Estimated by a model fitted to DFT

a β′-NbRu (101)/rhombohedral Bi₂Te₃ (0001) junction was studied in surrogate r2SCAN+rVV10 (remark: this method failed a lab check: work of separation), where its work of separation W_sep equals 1.98 J m⁻².

I4/mmm TiAl3(101) on P6/mmm CoSn(0001) was studied in surrogate r2SCAN+rVV10, where its work of separation W_sep equals 3.98 J m⁻².

R-3 BaSnF6(11-20) on Immm CsO(011) was studied in surrogate r2SCAN+rVV10, where its work of separation W_sep equals 0.42 J m⁻².

Within surrogate r2SCAN+rVV10, a cubic MgPd (111)/orthorhombic Co₂Si (100) junction is found to have a work of separation W_sep of 3.52 J m⁻².

Within surrogate r2SCAN+rVV10, I4/mcm W2B(001) on F-43m AlP(100) (remark: this method failed a lab check: work of separation) is found to have a work of separation W_sep of 4.09 J m⁻².

Within surrogate r2SCAN+rVV10, Pnma LaScO3(001) on F-43m ZnSe(110) is found to have a work of separation W_sep of 1.07 J m⁻².

Fm-3m Ni(100) on I-42m Zr3GeO8(001) was studied in surrogate r2SCAN+rVV10 (remark: this method failed a lab check: work of separation), where its work of separation W_sep equals 2.01 J m⁻².

Within surrogate r2SCAN+rVV10, a film of W (110) on PtCoO₂ (011̄2) (remark: this method has passed no lab check, and failed one on pairs that react) is found to have a work of separation W_sep of 3.97 J m⁻².

a B2 ErMg (100)/WC-type ZrTe (112̄0) junction was studied in surrogate r2SCAN+rVV10, where its work of separation W_sep equals 2.04 J m⁻².

Within surrogate r2SCAN+rVV10, a tetragonal Zr₂Ni (211)/orthorhombic YSi (010) junction is found to have a work of separation W_sep of 2.41 J m⁻².

a hexagonal Pd₂Ge (101̄0)/monoclinic HgCdO₂ (111̄) junction was studied in surrogate r2SCAN+rVV10 (remark: this method failed a lab check: work of separation), where its work of separation W_sep equals 1.88 J m⁻².

Pm-3n V3Ge(100) on Pm-3m TiRe(100) was studied in surrogate r2SCAN+rVV10, where its work of separation W_sep equals 5.76 J m⁻².

Pm-3n Mo3Ga(100) on P6/mmm YB2(10-11) was studied in surrogate r2SCAN+rVV10, where its work of separation W_sep equals 4.22 J m⁻².

Cmcm YGe(001) on P63/mmc Tm(0001) was studied in surrogate r2SCAN+rVV10, where its work of separation W_sep equals 2.19 J m⁻².

a hexagonal NiSb (101̄0)/MoSi2-type TaNi₂ (001) junction was studied in surrogate r2SCAN+rVV10, where its work of separation W_sep equals 2.81 J m⁻².

Within surrogate r2SCAN+rVV10, a bcc W (110)/cubic Rb₂Se (110) junction (remark: this method failed a lab check: work of separation) is found to have a work of separation W_sep of 1.06 J m⁻².